Estimates, from a fitted model

Columns: ML-estimated total thermal conductivity [W/(cm K)]; ML-estimated bulk modulus B [GPa]
AlKS2 0.0234, 27
Ba2Li3Mg3F13 0.0223, 62
GeSSr3 0.0085, 39
I2CuIn 0.0091, 21
LiY0.98Yb0.02F4 0.058, 80
HgN2Rb4 0.0125, 23
BeIn2S4 0.0309, 62
As12CeMn4 0.0302, 80
BiEuFPbS3 0.0073, 48
KNdO4Sn 0.0319, 110
Zr0.8Y0.2O1.926 0.0209, 170
InRbSe4Sn 0.0076, 17
CoAgS2 0.0350, 90
Cd3K4Te9 0.0061, 19
BiH8Li3S7 0.0121, 16
HgO3Ta (C2/m) 0.0217, 90
In2Rh 0.315, 110
TiSe3 (P21/m) 0.0210, 45
IrRbSe2 0.0259, 62
Gd2In4Ni19 0.139, 150
AlBLuO14Si4Tm 0.0401, 170
CsSn2I5 0.00368, 12
H2Nd2O17S4V2 0.0192, 62
Hf3Ni3Si4 (I-43d) 0.100, 180